Estimates, from a fitted model

Columns: ML-estimated melting point T_m [K]; ML-estimated Debye temperature [K]; ML-estimated formation enthalpy [eV atom⁻¹]; ML-estimated hardness [GPa]; ML-estimated highest optical phonon frequency [wavenumbers]
SrMgFe₃Ni = 1127, 302, 0.02, 3.9, 310
MnSn₄ = 725, 227, -0.06, 1.8, 180
Pd₆S₁₁ (P1̄, No. 2) = 994, 247, -0.26, 3.4, 470
TaGe = 1935, 323, -0.33, 7.3, 290
bromine(I) chloride = 219, 128, -0.12, 0.46, 410
SbRh0.95Ir0.05Br6 = 601, 135, -0.63, 0.9, 250
BaTm₂O₄ (Pnma, No. 62) = 2396, 377, -3.70, 7.3, 600
PCl₂F₃ (P2₁/c, No. 14) = 204, 164, -1.91, 0.8, 920
LaN₂ (Fm3̄m, No. 225) = 1744, 392, -1.05, 9, 1200
Ca₃AsI₃ (I4₁32, No. 214) = 1408, 214, -1.72, 1.7, 200
Nd₀.₈₁Y₀.₁₉ = 1240, 167, -0.05, 0.50, 130
Li₂SrGe = 1208, 321, -0.46, 2.3, 360
ZnSe₂Ni = 1240, 232, -0.54, 1.7, 250
RbBe₂H₅ = 800, 431, -0.22, 3.0, 1900
KZn₂ = 610, 187, -0.03, 1.4, 180
silver(I) tellurate = 982, 210, -0.75, 2.7, 730
PdBr₄ = 423, 130, -0.26, 0.9, 280
CuIn2Se3Br (F-43m) = 1074, 180, -0.63, 1.6, 230
TlBr3 = 427, 104, -0.58, 0.39, 220
Ba₃In₂WO₉ = 2054, 415, -2.65, 8, 800
TiNbSe₃NO₉ = 987, 349, -1.62, 4.5, 1100
LaCe₂CoSi₅ = 1706, 341, -0.81, 6.8, 410
Cs₂SBr₆ (Fm3̄m, No. 225) = 819, 124, -1.01, 0.9, 300
PrLa₀.₂₅Y₀.₇₅O₃ = 2312, 419, -3.80, 7.9, 610
LuB3 = 2870, 601, -0.63, 23, 1100
RbSn2Cl5 = 574, 165, -1.41, 0.45, 250
KNaYb₂F₈ = 1321, 338, -3.91, 3.2, 490
CsSrPSeBr₁₂ = 562, 123, -0.93, 0.9, 340
Nb0.916B1.98O0.02 = 3306, 856, -0.75, 26, 820
SeCl₃ = 297, 144, -0.45, 0.59, 390
Pr₅Ni₃ = 925, 163, -0.26, 2.3, 160